GeTa2O7 (space group Pnna), (100) surface; ML-DFT-r2SCAN; ionization energy 7.9 eV
NbSeOF7 (space group Pnma), (015)-oriented surface; ML-DFT-r2SCAN; ionization energy 9.7 eV
Na2LaCeSe4 (space group P2/m), (120)-oriented surface; ML-DFT-r2SCAN; ionization energy 3.6 eV
ScAl7O12 (space group R3), (11-20)-oriented surface; ML-DFT-r2SCAN; ionization energy 6.8 eV